# Surrogate-model predictions for real and hypothetical materials (not simulated directly)

Task: estimate the ML-r2SCAN result for Cs2O2 in P42/mnm, tetragonal.
Answer: vibrational free energy (200 K) -0.3 meV/atom

Task: estimate the ML-r2SCAN result for Ga2InLi2 in P63/mmc, hexagonal.
Answer: vibrational free energy (200 K) 9.3 meV/atom